These calculated values have been blurred a little, so none is exact

At the approximate HSE06 level, the 1NN complex of substitutional Y on the Hf site with Ta at a site normally held by Hf in o-HfO2 (space group Pca21) (remark: some electrons of Ta_Hf–Y_Hf(-4) may be the host's own; some electrons of Ta_Hf(-3) may be the host's own) shows a pair binding energy at total charge -4 of -0.51 eV.